1. Fr2LiGdBr6 [Fm-3m]: ML-r²SCAN+rVV10 hole eff. mass 1.64 m_e
2. AlGaSb (Al content 68.75%)/Hg0.125Zn0.625Cd0.25S0.1875Te0.8125 heterostructure on a (001) CdSe0.6875Te0.3125 substrate: ML-HSE06 + spin-orbit coupling (remark: this method failed a lab check) valence-band offset (Al0.6875Ga0.3125Sb minus Hg0.125Zn0.625Cd0.25S0.1875Te0.8125) 0.46 eV
3. PtAs2 (platinum diarsenide) [Pnnm]: ML-DFT-r2SCAN room-temperature resistivity 22.9 μΩ·cm
4. DyCoB [P4/nmm], (103) face: ML-r²SCAN+rVV10 surface energy σ 1.91 J m-2
5. BaSiN2 [P2_1/c], Si on the N site (SiN): ML-r²SCAN with HSE06 band edges (remark: further charges may be stable) (0/+) donor level above the valence band 0.98 eV
6. BaSrHf3O8 [P21/c]: ML-DFT-r2SCAN formation enthalpy -3.62 eV/atom
7. melt-quenched amorphous Ga11Si11Se63S15: an ML model of a learned potential volumetric mass density 3.60 g/cm^3
8. MgSeO4 [Cmcm], (110) surface, from the bulk band edges: ML-DFT-HSE06 ionization energy 10.71 eV